Machine-learning estimates, not calculations

Crystal, Space group, Case, Method, Remark, Result
rutile TiO2, -, "interstitial Mn (Mn_i) diffusion, charge state +1", ML-r2SCAN meta-GGA, -, migration barrier 0.76 eV
sinoite (Si2N2O), -, O on the N site paired with Sr on the Si site, ML-predicted HSE06 hybrid DFT, -, association energy for (O_N–Sr_Si)⁻¹ from O_N⁺¹ + Sr_Si⁻² (positive means attraction) 3.56 eV
C, "Fd-3m, #227", In on a lattice site paired with H in an interstitial position, ML-predicted HSE06 hybrid DFT, shallow levels aren't counted, E(+1/0) - E_VBM 0.36 eV
hexagonal La2O3, P-3m1, Cu on La's site next to Sr on La's site, ML-predicted HSE06 hybrid DFT, -, association energy for Fermi level in the middle of the gap (positive means attraction) -0.06 eV
gallium nitride GaN, -, Ge on the Ga site paired with Li in an interstitial position, ML-HSE06 hybrid DFT, -, association energy for (Ge_Ga–Li_i)⁰ from Ge_Ga⁺¹ + Li_i⁺¹ + 2 e⁻ (positive means attraction) -0.47 eV
CoSi2, Fm-3m, "Y migration by the vacancy mechanism, fluorite-type, on Si's site, paired with a vacancy of Si", ML-estimated r2SCAN meta-GGA, -, migration barrier 2.36 eV
bixbyite Y2O3, -, La on the Y site paired with N on the O site, ML-predicted HSE06 hybrid DFT, -, association energy for neutral pair from neutral constituents (positive means attraction) 0.11 eV
hafnium zirconium oxide HfZrO4, "Pc, #7", "Ba on the Hf site paired with Ca on the Zr site, ordered alloy phase", ML-HSE06 hybrid DFT, shallow levels aren't counted, E(+1/0) - E_VBM 0.73 eV
Si, -, Hf on a lattice site paired with N on a lattice site, ML-predicted HSE06 hybrid DFT, shallow levels aren't counted, E_CBM - E(+1/0) 0.7 eV
alpha-Al2O3, "R-3c, #167", S on the O site paired with Si on the O site, ML-HSE06 hybrid DFT, -, association energy for neutral pair from neutral constituents (positive means attraction) 1.17 eV
α-quartz SiO2, "P3221, #154", Si vacancy defect paired with C in an interstitial position, ML-HSE06 hybrid DFT, -, association energy for neutral pair from neutral constituents (positive means attraction) 6.48 eV
BN, "F-43m, #216", Ag on the B site paired with Fe in an interstitial position, ML-estimated HSE06 hybrid DFT, shallow levels aren't counted, E(+1/0) - E_VBM 1.23 eV
wurtzite AlN, P63mc, Mg on Al's site next to interstitial Na, ML-HSE06 hybrid DFT, -, association energy for (Mg_Al–Na_i)⁰ from Mg_Al⁻¹ + Na_i⁺¹ (positive means attraction) 0.78 eV
monoclinic Ga2O3, -, Ge on the Ga site paired with La on the Ga site, surrogate HSE06 hybrid DFT, -, association energy for (Ge_Ga–La_Ga)⁺² from Ge_Ga⁺¹ + La_Ga⁺¹ (positive means attraction) -0.14 eV
gallium antimonide GaSb, -, Cl on the Sb site paired with Si on the Sb site, ML-HSE06 hybrid DFT, -, association energy for (Cl_Sb–Si_Sb)⁰ from Cl_Sb⁺¹ + Si_Sb⁻¹ (positive means attraction) 0.26 eV
bixbyite In2O3, "Ia-3, #206", S on the O site paired with H in an interstitial position, ML-predicted HSE06 hybrid DFT, -, association energy for (S_O–H_i)⁺³ from S_O⁺² + H_i⁺¹ (positive means attraction) -0.45 eV
cadmium telluride CdTe, -, "interstitial F (F_i) diffusion, charge state +1", ML-predicted r2SCAN meta-GGA, -, migration barrier 0.73 eV
monoclinic HfO2, -, F on the O site paired with Cu in an interstitial position, estimated HSE06 hybrid DFT, shallow levels aren't counted, E(+3/+2) - E_VBM 2.07 eV
garnet Y3Al5O12, -, "interstitial W (W_i) diffusion, charge state +2", surrogate HSE06 hybrid DFT, -, migration barrier 1.38 eV
zinc-blende SiGe, F-43m, "Al on Ge's site next to Zn on Ge's site, an ordered alloy", ML-HSE06 hybrid DFT, -, association energy for (Al_Ge–Zn_Ge)⁻¹ from Al_Ge⁻¹ + Zn_Ge⁻² + 2 h⁺ (positive means attraction) 0.01 eV
α-BeO, -, Ag on the Be site paired with Ni in an interstitial position, surrogate HSE06 hybrid DFT, shallow levels aren't counted, E_CBM - E(+2/+1) 8.73 eV
rhombohedral LaAlO3, "R-3c, #167", B on the Al site paired with Sb on the La site, estimated HSE06 hybrid DFT, -, association energy for neutral pair from neutral constituents (positive means attraction) 0.33 eV
rhombohedral LiTaO3, -, "interstitial Al (Al_i) diffusion, charge state +1", ML-r2SCAN meta-GGA, -, migration barrier 1.46 eV
titanium nitride TiN, -, N-vacancy-assisted migration of N-site P, surrogate r2SCAN meta-GGA, -, migration barrier 4.05 eV
zircon-type HfSiO4, -, "interstitial vanadium diffusion, charge state +5", surrogate r2SCAN meta-GGA, -, migration barrier 1.05 eV
gallium phosphide GaP, -, Sn on the Ga site paired with Zn on the Ga site, surrogate HSE06 hybrid DFT, -, association energy for Fermi level at the conduction band minimum (positive means attraction) 0.36 eV
α-quartz GeO2, "P3121, #152", Ga on the Ge site paired with Ni on the Ge site, ML-HSE06 hybrid DFT, -, association energy for (Ga_Ge–Ni_Ge)⁻³ from Ga_Ge⁻¹ + Ni_Ge⁻² (positive means attraction) -1.28 eV
aluminum arsenide AlAs, -, Al vacancy defect paired with H in an interstitial position, ML-predicted HSE06 hybrid DFT, -, association energy for (v_Al–H_i)⁺¹ from v_Al⁰ + H_i⁺¹ (positive means attraction) 1.26 eV
tetragonal SrTiO3, -, Fe on the Sr site paired with La on the Sr site, ML-HSE06 hybrid DFT, -, association energy for (Fe_Sr–La_Sr)⁰ from Fe_Sr⁻¹ + La_Sr⁺¹ (positive means attraction) -0.06 eV
4H-SiC, "P63mc, #186", P on the Si site paired with Zn on the C site, surrogate HSE06 hybrid DFT, -, association energy for Fermi level at the valence band maximum (positive means attraction) 0.33 eV
beta-Si3N4, "P63/m, #176", Se on the N site paired with a N vacancy defect, estimated HSE06 hybrid DFT, -, association energy for (Se_N–v_N)⁺² from Se_N⁺¹ + v_N⁺¹ (positive means attraction) -0.1 eV
wurtzite ZnO, P63mc, Li on Zn's site next to Nb on Zn's site, ML-estimated HSE06 hybrid DFT, -, association energy for neutral pair from neutral constituents (positive means attraction) 2.99 eV